Output of a DFT surrogate for known or invented materials

LiCaPO4 (I-4) was studied in ML-r2SCAN, quasi-harmonic to first order, where its direction-averaged linear expansion coefficient αL(300 K) computed with the r2SCAN functional equals 12.8 ppm/°C.